# Output of a DFT surrogate for known or invented materials (not calculations)

orthorhombic Ba4ZnGa3 (space group Pmm2), (0 1 0) slab by ML-PBEsol -> surface energy per unit area 0.39 J/m2
IrMo/amorphous ZrO2 interface, interfacial oxygen 7 nm⁻² by ML-r2SCAN (remark: a learned potential made the glass; this method failed a lab check) -> effective work function (EWF) 5.06 eV
tetragonal Li2SrSiSe4 (space group I-42m), (0 0 1) slab by ML-r2SCAN -> surface energy per unit area 0.46 J/m2
MgMoF5 (space group P21/m), F migration by the vacancy mechanism, charge: -1, path: the easiest by ML-HSE06 on a learned potential's paths -> activation energy for migration 0.49 eV
Ca4V3Cu2Ni42Ge9 (space group P4/mmm) by ML-r2SCAN -> formation energy -0.22 eV per atom
tetragonal CaTi2Rh3 (space group P4/mmm) by ML-r2SCAN -> formation energy -0.75 eV per atom
amorphous ZrTiBiOx (Zr:Ti:Bi = 56:32:12) by ML-r2SCAN+rVV10 (remark: a learned potential made the glass) -> Young's modulus 122 GPa
amorphous Si-Mg-Sc-O-N (cation ratio Si:Mg:Sc = 55:27:18, N/(N+O) = 0.81) by ML-r2SCAN+rVV10 (remark: a learned potential made the glass) -> Young's modulus 181 GPa
tetragonal GeBi8Pd (space group P4/mmm), (1 1 1) slab by ML-r2SCAN+rVV10 -> surface energy per unit area 0.49 J/m2
BaSnxTi1−xO3 (x = 0.25)/KSbO3 interface, pseudomorphic on BaTiO3(001) by an ML model of a dielectric-dependent hybrid with spin–orbit coupling (remark: this method failed a lab check) -> band offset VBM(BaSn0.25Ti0.75O3) − VBM(KSbO3) 0.27 eV
Ca2Pd2P (space group Immm) by ML-r2SCAN -> estimated band gap 0.00 eV
tetragonal Mn2RuGa7N10 (space group P-4m2) by ML-PBEsol -> estimated band gap 0.00 eV
amorphous SiO2/HfO2 with an oxide layer of 75% Na and 25% B by ML-r2SCAN (remark: a learned potential made the glass; this method failed a lab check; the HfO2 is largely crystalline) -> gate threshold voltage shift -1.374 V
P21/c La2SiO5(010) on Fd-3m C(111), fit 2 by ML-r2SCAN+rVV10 with HSE06 band edges -> band offset VBM(La2SiO5) − VBM(C) -0.94 eV
In0.5Ga0.5As/AlAs0.375Sb0.625 on GaAs(001) by ML-HSE06 with spin–orbit coupling (remark: this method failed a lab check) -> band offset VBM(In0.5Ga0.5As) − VBM(AlAs0.375Sb0.625) -0.22 eV
orthorhombic Gd2HgSn3 (space group Cmmm), (0 6 1) slab by ML-r2SCAN -> WF 3.79 eV
Pnma NaMgF3(001) on I-4 Cu2ZnSnS4(100) by ML-r2SCAN+rVV10 with HSE06 band edges -> band offset VBM(NaMgF3) − VBM(Cu2ZnSnS4) -4.84 eV
monoclinic Si3B22C4 (space group Cm) by ML-r2SCAN -> high-frequency dielectric constant ε∞ 7.81
monoclinic FeBAs2O6 (space group C2/c) by ML-HSE06, on the structure from r2SCAN+U -> HSE06 electronic dielectric constant 3.65
tetragonal Ag2CuAsSe4 (space group I-4) by ML-r2SCAN -> estimated band gap 0.00 eV
In0.25Al0.5625Ga0.1875As0.0625P0.9375/GaAs1−xPx (x = 0.4375) interface, pseudomorphic on In0.0625Al0.9375P(001) by ML-HSE06 with spin–orbit coupling (remark: this method failed a lab check) -> band offset CBM(GaAs0.5625P0.4375) − CBM(In0.25Al0.5625Ga0.1875As0.0625P0.9375) 0.40 eV
rhombohedral NaLu2AtO6 (space group R3) by ML-r2SCAN+U -> me* 1.60 mₑ
GaAs/Hg0.25Zn0.1875Mg0.5625S interface, pseudomorphic on AlAs(001) by ML-HSE06 with spin–orbit coupling (remark: this method failed a lab check) -> band offset VBM(GaAs) − VBM(Hg0.25Zn0.1875Mg0.5625S) 1.66 eV
SiAs2Se5 (space group P21/m), interstitial Se by an ML model of the study of a defect (r2SCAN+rVV10, against HSE06's band edges) (remark: further charges may be stable) -> formation energy of the defect with the Fermi level at mid-gap, under growth conditions that favour it 0.80 eV